# Approximate values from a learned model for real and hypothetical materials (not simulated directly)

With an ML model of the study of adsorption in HSE06 (starting from r2SCAN's structures), we obtain for the Bi$_{3}$Mn$_{4}$ (0001) surface (R$\bar{3}$m) a ΔE$_{ads}$(CO) at the HSE06 level of -0.6 eV.

With ML-r2SCAN+rVV10 with HSE06 band edges, we obtain for a missing bismuth atom in Sr$_{3}$Bi$_{2}$S$_{6}$ (C2/m) (optimal growth conditions for forming the defect) (remark: further charges may be stable) a formation energy with the Fermi level at midgap of 1.5 eV.

With ML-optB86b-vdW, we obtain for InSi$_{4}$Se (R$\bar{3}$m) a predicted VBM–CBM gap of 0.4 eV.

With ML-DFT-r2SCAN, we obtain for Ba$_{8}$Ca$_{8}$Pd$_{5}$Ru$_{5}$ (R$\bar{3}$m) a formation energy per atom of -0.2 eV per atom.

Calculations on the Na$_{3}$La$_{5}$Cl$_{18}$ (11$\bar{2}$1) surface (P$\bar{6}$) (from the bulk band edges) with ML-r2SCAN+rVV10 yield an ionization potential (IP) of 7.8 eV.

With ML-r2SCAN with HSE06 band edges, we obtain for interstitial Ca in Ca2Sn (Pnma) (in the growth that favours it most) (remark: further charges may be stable) a formation energy with the Fermi level at midgap of 2.1 eV.

Calculations on the AlN (0001)–V$_{3}$Ir interface with ML-r2SCAN with HSE06 band edges (remark: this method failed a lab check) yield an electron barrier height of 2.6 eV.

Calculations on the rhombohedral CaPtF$_{6}$ (01$\bar{1}$2)/orthorhombic Te$_{2}$SO$_{7}$ (010) heterojunction with ML-r2SCAN+rVV10 with HSE06 band edges yield an E$_{v}$(CaPtF$_{6}$) - E$_{v}$(Te$_{2}$SO$_{7}$) of 0.4 eV.

With ML-r2SCAN with hybrid band edges, we obtain for an amorphous Pr$_{0.8}$Hf$_{0.2}$O$_{1.6}$ gate dielectric on 1L-WSe$_{2}$ (remark: a learned potential made the glass; this method failed a lab check; 4f levels left out) an E$_{c}$(Pr$_{0.8}$Hf$_{0.2}$O$_{1.6}$) - E$_{c}$(WSe$_{2}$) of 2.9 eV.

With ML-r2SCAN+rVV10, we obtain for Zr2AsSe2 (R-3m) a predicted VBM–CBM gap of 0.0 eV.

Calculations on Ni3Cd on amorphous SiO2 with ML-DFT-r2SCAN (remark: a learned potential made the glass) yield a rigid work of separation of 0.3 J/m^2.

Calculations on the Ca$_{2}$N/1L-MoSSe (Se side down) contact with ML-r2SCAN+rVV10 yield an unrelaxed W$_{sep}$ of 1.2 J/m^2.

With ML-DFT-r2SCAN, we obtain for the Na$_{2}$BaS$_{2}$ (0001) surface (P$\bar{3}$m1) an ionization potential (IP) of 3.9 eV.

Calculations on Ge8Te7Se (R3m) (at 300 K) with ML-r2SCAN+rVV10 yield a lattice contribution to thermal conductivity in the isotopically pure limit of 2.6 W/(m K).

With ML-DFT-HSE06, we obtain for substitutional vanadium on the zirconium site in Ba$_{7}$Zr(InO$_{3}$)$_{6}$ (R$\bar{3}$) (remark: further charges may be stable) a (0/+) level relative to the valence band maximum of 1.7 eV.

Calculations on non-crystalline Se$_{0.77}$Ge$_{0.17}$As$_{0.06}$ with ML-DFT-HSE06 (remark: a learned potential made the glass) yield a predicted band gap excluding tail states of 2.4 eV.

Calculations on Mg$_{5}$Ni$_{5}$AgW (Cm) with ML-DFT-r2SCAN yield a predicted VBM–CBM gap of 0.0 eV.

Calculations on HfAs2Te2 (Ama2) with ML-DFT-HSE06 yield a predicted VBM–CBM gap of 0.1 eV.

With ML-r2SCAN+rVV10, we obtain for amorphous Si69Hf31 oxynitride with 71% N (remark: a learned potential made the glass) a density of 5.3 g cm⁻³.

With ML-DFT-r2SCAN, we obtain for AlV2In3Ir6 (P4/m) a plasma energy of 3.1 eV.

With ML-r2SCAN+U, we obtain for PtMoO4 (P4/n) (remark: without LO-TO splitting) a highest Γ-point phonon frequency of 903 1/cm.

Calculations on non-crystalline silicon magnesium yttrium oxynitride (Si$_{0.71}$Mg$_{0.19}$Y$_{0.1}$O$_{0.974}$N$_{0.524}$) with ML-DFT-r2SCAN (remark: a learned potential made the glass) yield a form. energy of -2.3 eV per atom.

Calculations on the AlSCl (010) surface (Pmn2$_{1}$) with ML-r2SCAN+rVV10 yield an ionization potential (IP) of 7.7 eV.

Calculations on ScHf$_{2}$Ni$_{9}$ (P4/mmm) with ML-DFT-r2SCAN yield an electron-phonon resistivity at 300 K of 13 μΩ cm.

With ML-DFT-r2SCAN, we obtain for the (110) surface of Pd5Pb3 (Cmcm) an O adsorption energy (r2SCAN) of 1.6 eV.

With an ML model of a dielectric-dependent hybrid + spin-orbit coupling, we obtain for the β-Ga$_{2}$O$_{3}$/β-Al$_{0.75}$In$_{0.5}$Ga$_{0.75}$O$_{3}$ interface, (010) orientation, at the in-plane lattice constant of β-Al$_{0.25}$In$_{0.25}$Ga$_{1.5}$O$_{3}$ (remark: this method failed a lab check) an E$_{v}$(β-Ga$_{2}$O$_{3}$) - E$_{v}$(β-Al$_{0.75}$In$_{0.5}$Ga$_{0.75}$O$_{3}$) of 0.0 eV.

With ML-DFT-r2SCAN, we obtain for the Ca$_{3}$LaGa$_{4}$ (112) surface (P4/mmm) an electron work function of 3.1 eV.

With ML-r2SCAN, quasi-harmonic to first order, we obtain for BaB$_{2}$C$_{16}$ (Cmmm) a r²SCAN orientation-averaged coefficient of linear thermal expansion at 300 K of 3 ppm/°C.

Calculations on hexagonal ScB$_{2}$ (11$\bar{2}$0) on a cubic GaP (100) substrate with ML-r2SCAN+rVV10 (remark: this method failed a lab check) yield a work of separation (WoS) of 2.7 J/m^2.

Calculations on MnSF$_{4}$ (C2/c) with ML-DFT-r2SCAN yield a predicted VBM–CBM gap of 2.5 eV.

Calculations on ScMnCo$_{4}$Al$_{2}$ (P4/mmm) with ML-DFT-r2SCAN yield a shear modulus of elasticity of 101 GPa.

Calculations on ZnPbMo$_{2}$O$_{6}$ (R3) with ML-r2SCAN+U yield a predicted VBM–CBM gap of 1.8 eV.